Machine-learning estimates for materials that may not exist (not first-principles results)

[ML-r2SCAN meta-GGA] In3Sn3Rh2N [#14]: plasma energy = 3.32 eV